Estimates for ideal, clean interfaces

P-3m1 Ta2C(0001) on Pm-3m PrHg(111) was studied in surrogate r²SCAN+rVV10, where its ideal work of separation equals 2.77 J/m².
tantalum(110)/corundum-type gallium oxide (112̄0) was studied in surrogate r²SCAN+rVV10 (remark: this method failed a lab check: a work of adhesion's change between two substrates), where its ideal work of separation equals 3.61 J/m².
Within surrogate r²SCAN+rVV10, Pm3̄n Mo₃Ga(110) grown on P4mm barium titanate (210) (remark: this method failed a lab check: work of separation) is found to have an ideal work of separation of 2.39 J/m².
P6₃/mmc Ti₂AlN(0001) grown on Im3̄m potassium(110) was studied in surrogate r²SCAN+rVV10, where its ideal work of separation equals 0.98 J/m².
Within surrogate r²SCAN+rVV10, P4̄3m copper tantalum telluride (110) grown on F4̄3m titanium cobalt antimonide (100) is found to have an ideal work of separation of 1.15 J/m².
Pnma NiSi(001) on Ibam Ba2ZnAs2(010) was studied in surrogate r²SCAN+rVV10 (remark: this method failed a lab check: work of separation), where its ideal work of separation equals 1.27 J/m².
potassium(110)/baddeleyite-type hafnium oxide (001) was studied in surrogate r²SCAN+rVV10 (remark: this method failed a lab check: a work of adhesion's change between two substrates), where its ideal work of separation equals 0.81 J/m².
Pnma nickel germanide (101) grown on Pm3̄m niobium monoxide (100) was studied in surrogate r²SCAN+rVV10, where its ideal work of separation equals 3.33 J/m².
Cmcm tin selenide (010) grown on Pnma strontium hydride (011) was studied in surrogate r²SCAN+rVV10, where its ideal work of separation equals 0.59 J/m².
Within surrogate r²SCAN+rVV10, P3̄m1 magnesium iodide (0001) grown on I4/mmm Sr₄P₂O(101) is found to have an ideal work of separation of 0.33 J/m².
ruthenium aluminide (110)/tungsten monoboride (110) was studied in surrogate r²SCAN+rVV10 (remark: this method has passed no lab check, and failed one on pairs that react), where its ideal work of separation equals 4.05 J/m².
P-1 HfZrO4(101) [baddeleyite (-101)] on R-3m NaTmS2(0001) was studied in surrogate r²SCAN+rVV10, where its ideal work of separation equals 0.78 J/m².
I4₁/amd calcium chromate (110) grown on I4₁/amd yttrium phosphate (110) was studied in surrogate r²SCAN+rVV10, where its ideal work of separation equals 0.93 J/m².
P6/mmm TaB2(10-11) on I41md NbAs(103) was studied in surrogate r²SCAN+rVV10, where its ideal work of separation equals 2 J/m².
cerium(111)/calcium titanate (001) was studied in surrogate r²SCAN+rVV10 (remark: this method failed a lab check: a work of adhesion's change between two substrates), where its ideal work of separation equals 1.79 J/m².
Within surrogate r²SCAN+rVV10, Fm-3m ZrN(100) on Cmc21 Bi2SiO5(100) (remark: this method failed a lab check: work of separation) is found to have an ideal work of separation of 2.38 J/m².
P4/mmm Sr2Nb5O9(001) on I4/mcm Ta2B(001) was studied in surrogate r²SCAN+rVV10, where its ideal work of separation equals 3.21 J/m².
Pm3̄m SrTl(110) grown on I4₁/amd tin(100) was studied in surrogate r²SCAN+rVV10, where its ideal work of separation equals 1.32 J/m².
Within surrogate r²SCAN+rVV10, I4̄ Zr₃Te(100) grown on F4̄3m aluminum phosphide (100) (remark: this method failed a lab check: work of separation) is found to have an ideal work of separation of 2.74 J/m².
P4/mmm TaRu(111) grown on P4₂/mnm ruthenium dioxide (100) was studied in surrogate r²SCAN+rVV10, where its ideal work of separation equals 4.07 J/m².
Within surrogate r²SCAN+rVV10, La(001) on HfC(001) (rock salt structure) (remark: this method has passed no lab check, and failed one on pairs that react) is found to have an ideal work of separation of 1.92 J/m².
Pm-3m CoAl(100) on I4/mmm In(110) was studied in surrogate r²SCAN+rVV10, where its ideal work of separation equals 3.68 J/m².
Cmcm CaAg(001) grown on P6₃/m silicon nitride (101̄0) was studied in surrogate r²SCAN+rVV10 (remark: this method failed a lab check: work of separation), where its ideal work of separation equals 2.45 J/m².
Within surrogate r²SCAN+rVV10, I4̄2d silver aluminum telluride (101) grown on I4₁/amd yttrium phosphate (100) is found to have an ideal work of separation of 0.49 J/m².
Fm3̄m terbium monotelluride (100) grown on Fm3̄m sodium chloride (100) was studied in surrogate r²SCAN+rVV10 (remark: this method failed a lab check: work of separation), where its ideal work of separation equals 0.23 J/m².
Within surrogate r²SCAN+rVV10, I4/mmm Sr₄As₂O(001) grown on Fm3̄m yttrium nitride (100) is found to have an ideal work of separation of 0.64 J/m².
Within surrogate r²SCAN+rVV10, Pnma palladium monosilicide (101) grown on R3̄c aluminum fluoride (101̄1) (remark: this method failed a lab check: work of separation) is found to have an ideal work of separation of 0.39 J/m².
rhodium(001)/TaN-ended ditantalum nitride (101̄1) was studied in surrogate r²SCAN+rVV10 (remark: this method has passed no lab check, and failed one on pairs that react), where its ideal work of separation equals 4.17 J/m².
Within surrogate r²SCAN+rVV10, Pnma dicobalt silicide (100) grown on P6₃mc cadmium sulfide (112̄0) (remark: this method failed a lab check: work of separation) is found to have an ideal work of separation of 2.08 J/m².
Within surrogate r²SCAN+rVV10, Fd3̄m germanium(100) grown on F4̄3m aluminum phosphide (100) is found to have an ideal work of separation of 1.58 J/m².
Within surrogate r²SCAN+rVV10, Fm-3m NaH(100) on P63/mmc MoSe2(0001) is found to have an ideal work of separation of 0.29 J/m².
I41md NbP(103) on P-3m1 HfTe2(0001) was studied in surrogate r²SCAN+rVV10, where its ideal work of separation equals 0.44 J/m².